Predictions of a model fitted to DFT for possibly hypothetical materials:

| crystal | space group | case | method | remark | result |
|---|---|---|---|---|---|
| MnCoNiAl | F-43m | (311) surface | ML-DFT-r2SCAN | - | surface energy 2.56 J/m² |
| monolayer α-In2Se3 (octahedral In down) on Hf(10-10) | - | - | ML-r2SCAN+rVV10 with HSE06 band edges | this method failed a lab check | electron barrier 0.12 eV |
| HfPt5Ga2 | Pmmm | - | ML-DFT-r2SCAN | - | plasma frequency 3.38 eV |
| CaNa2GeSe4 | I222 | (001) surface | ML-r2SCAN+rVV10 | - | ionization energy 5.10 eV |
| Ti2Ge8Bi9Te20Ru2Rh | C2/c | (110) surface | ML-r2SCAN+rVV10 | - | ionization energy 4.67 eV |
| F-43m ZnS(110) on R-3m RbLuSe2(11-20) | - | - | ML-r2SCAN+rVV10 with HSE06 band edges | - | valence offset (film less substrate) -0.84 eV |
| Tb2Ir2Si | C2/c | (310) surface | ML-DFT-r2SCAN | - | adsorption energy of O by r2SCAN -2.42 eV |
| film of PdCoO2(0001) (R-3m) on MgB7(010) (Imma) | - | - | ML-r2SCAN+rVV10 | this method failed a lab check | work of separation 4.16 J/m² |
| Ti4CrRu3O12 | R-3 | - | ML-DFT-r2SCAN | - | formation energy -2.41 eV per atom |
| Pb2HfZrO6 | Cm | at 300 K | ML-DFT-r2SCAN | - | isotopically pure lattice thermal conductivity 1.41 W/(m K) |
| a-SiO2/a-HfO2 heterostructure with a ternary oxide interlayer of 50 cation% In and 50 cation% Ti at a cation sheet density of 10.9×10¹⁴ cm⁻² | - | - | ML-DFT-r2SCAN | a learned potential made the glass; this method failed a lab check; the HfO2 is largely crystalline | threshold shift -0.092 V |
| CuHg3F8 | P1 | - | ML-r2SCAN+U | - | formation energy -1.66 eV per atom |
| AlxGa1−xN (x = 0.0625)/InxGa1−xN (x = 0.125) heterostructure on a (0001) GaN substrate | - | - | ML-HSE06+SOC | this method failed a lab check | electron barrier from the first layer into the second -0.43 eV |
| Hf2O3Te | P2_1/c | - | ML-r2SCAN+rVV10 | - | hole mass 0.57 m_e |
| NiSb–GaP(110) interface | - | - | ML-r2SCAN with HSE06 band edges | this method failed a lab check | electron barrier 1.31 eV |
| amorphous titanium boron oxynitride (B/(Ti+B) = 0.19, N/(N+O) = 0.08) | - | - | ML-r2SCAN+rVV10 | a learned potential made the glass | Young's modulus 119 GPa |
| BiSc0.75In0.25O3/SrTiO3 on SrHfO3(001) | - | - | an ML model of a dielectric-dependent hybrid+SOC | this method failed a lab check | electron barrier from the first layer into the second -0.59 eV |
| NaCl·2H2O | P2_1/c | - | ML-r2SCAN and r2SCAN+rVV10 | - | electronic permittivity 2.18 |
| RbGdF4 | P4/mmm | - | ML-DFT-r2SCAN | - | predicted band gap 6.09 eV |
| a-B0.8Dy0.2O1.5 deposited on GaN | - | - | ML-r2SCAN with hybrid band edges | a learned potential made the glass; this method failed a lab check; 4f levels left out | electron barrier 3.79 eV |
| SnGe2SiS4 | P3_221 | (10-10) surface | ML-DFT-r2SCAN | - | ionization energy 5.33 eV |
| MgS1−xSex (x = 0.6875)/AlxGa1−xSb (x = 0.375) heterostructure on a (001) InP substrate | - | - | ML-HSE06+SOC | this method failed a lab check | hole barrier from the first layer into the second -2.49 eV |
| Mn5Cr3O16 | Cm | - | ML-r2SCAN+U | - | hole mass 5.3 m_e |
| CaCu2GeS4 | P3_121 | Ge on the Cu site | ML-r2SCAN with HSE06 band edges | further charges may be stable | transition level above valence band (+1/0) 1.60 eV |